# Approximate values from a learned model for real and hypothetical materials

[ML-r2SCAN+U] FePa3O9 in Cc, monoclinic (remark: without LO-TO splitting): ω_max(Γ) = 752 cm^-1